{"compound": "Y7Ca2O3F19", "space_group": "No. 25", "method": "ML-r2SCAN", "remark": "without LO-TO splitting", "highest phonon wavenumber at q = 0 (without LO–TO splitting) [cm-1]": 572}
{"compound": "V4Co4Ge7", "space_group": "I4/mmm", "method": "ML-r2SCAN", "remark": "without LO-TO splitting", "highest phonon wavenumber at q = 0 (without LO–TO splitting) [cm-1]": 349}
{"compound": "PaSmCa2O6", "space_group": "No. 225", "method": "ML-PBE0", "remark": "without LO-TO splitting", "highest phonon wavenumber at q = 0 (without LO–TO splitting) [cm-1]": 706}
{"compound": "BaCaTi2N4", "space_group": "P4mm", "method": "ML-r2SCAN", "remark": "without LO-TO splitting", "highest phonon wavenumber at q = 0 (without LO–TO splitting) [cm-1]": 816}
{"compound": "HfLa2O5", "space_group": "No. 14", "method": "ML-r2SCAN", "remark": "without LO-TO splitting", "highest phonon wavenumber at q = 0 (without LO–TO splitting) [cm-1]": 718}
{"compound": "Fe3SnGe2", "space_group": "P6/mmm", "method": "ML-r2SCAN", "remark": "without LO-TO splitting", "highest phonon wavenumber at q = 0 (without LO–TO splitting) [cm-1]": 304}
{"compound": "strontium azide", "space_group": "No. 70", "method": "ML-r2SCAN", "remark": "without LO-TO splitting", "highest phonon wavenumber at q = 0 (without LO–TO splitting) [cm-1]": 2183}
{"compound": "KTi2N3", "space_group": "Cmc21", "method": "ML-r2SCAN", "remark": "without LO-TO splitting", "highest phonon wavenumber at q = 0 (without LO–TO splitting) [cm-1]": 882}
{"compound": "YLaN2", "space_group": "No. 62", "method": "ML-r2SCAN+rVV10", "remark": "without LO-TO splitting", "highest phonon wavenumber at q = 0 (without LO–TO splitting) [cm-1]": 573}
{"compound": "CrPt3CuS5", "space_group": "No. 12", "method": "ML-r2SCAN+rVV10", "remark": "without LO-TO splitting", "highest phonon wavenumber at q = 0 (without LO–TO splitting) [cm-1]": 417}
{"compound": "Be2Ca3BaN6", "space_group": "No. 2", "method": "ML-r2SCAN", "remark": "without LO-TO splitting", "highest phonon wavenumber at q = 0 (without LO–TO splitting) [cm-1]": 1556}
{"compound": "ScOCl", "space_group": "Pmmn", "method": "ML-r2SCAN+U+rVV10", "remark": "without LO-TO splitting", "highest phonon wavenumber at q = 0 (without LO–TO splitting) [cm-1]": 599}
{"compound": "cobaltous arsenate", "space_group": "No. 14", "method": "ML-r2SCAN+U", "remark": "without LO-TO splitting", "highest phonon wavenumber at q = 0 (without LO–TO splitting) [cm-1]": 873}
{"compound": "HFeSi2O6", "space_group": "No. 15", "method": "ML-r2SCAN+U", "remark": "without LO-TO splitting", "highest phonon wavenumber at q = 0 (without LO–TO splitting) [cm-1]": 2569}
{"compound": "LuOBr", "space_group": "R-3m", "method": "ML-r2SCAN+rVV10", "remark": "without LO-TO splitting", "highest phonon wavenumber at q = 0 (without LO–TO splitting) [cm-1]": 521}
{"compound": "bismuth(III) arsenate", "space_group": "No. 141", "method": "ML-r2SCAN", "remark": "without LO-TO splitting", "highest phonon wavenumber at q = 0 (without LO–TO splitting) [cm-1]": 852}